formula	symmetry	case	functional	result
Ca2N contact to monolayer antimonene	-	-	ML-r2SCAN+rVV10	unrelaxed work of separation W_sep 1.77 J/m2
monoclinic Ag2NaKTe2	C2/m	(31-2) slab	ML-r2SCAN+rVV10	surface energy σ 0.38 J/m2